ML-r2SCAN meta-GGA predicts that the Co host with Bi solute at T = 850 K has a ΔG_seg at grain boundaries of -1.0 eV.

ML-r2SCAN meta-GGA predicts that the Ta host with K solute at T = 400 K has a ΔG_seg at grain boundaries of -1.8 eV.

ML-r2SCAN meta-GGA gives the Cu host with H solute at T = 750 K a ΔG_seg at grain boundaries of -0.2 eV.

ML-r2SCAN meta-GGA gives Pd in Ir at 450 K a ΔG_seg at grain boundaries of -0.3 eV.

ML-r2SCAN meta-GGA predicts that Y in Cu at 400 K has a ΔG_seg at grain boundaries of -1.5 eV.

ML-r2SCAN meta-GGA gives the Pt host with La solute at T = 600 K a ΔG_seg at grain boundaries of -1.4 eV.

ML-r2SCAN meta-GGA gives Sb in Rh at 400 K a ΔG_seg at grain boundaries of -0.7 eV.

ML-r2SCAN meta-GGA gives the Ta host with N solute at T = 400 K a ΔG_seg at grain boundaries of -1.3 eV.

ML-r2SCAN meta-GGA predicts that the Al host with Hg solute at T = 400 K has a ΔG_seg at grain boundaries of -0.5 eV.

ML-r2SCAN meta-GGA gives the Ni host with As solute at T = 650 K a ΔG_seg at grain boundaries of -0.6 eV.

ML-r2SCAN meta-GGA gives the Ag host with Ga solute at T = 450 K a ΔG_seg at grain boundaries of -0.2 eV.

ML-r2SCAN meta-GGA gives Se in Rh at 600 K a ΔG_seg at grain boundaries of -1.1 eV.